Surrogate-model predictions

ML-estimated HSE06 predicts that a single Mn interstitial immediately neighbouring one Mg atom in place of a host Hf atom in monoclinic HfO2 in P21/c has a charge-conserving binding energy for Mg_Hf(-2) + Mn_i(+2) → Mg_Hf–Mn_i(0) of 1.98 eV.